Formula, Symmetry, Theory, Compression modulus [GPa]
Pt2AsO6, P42/mnm, ML-r²SCAN, 239
GaSnAsO6, "P4_2nm, #102", ML-r²SCAN+U, 224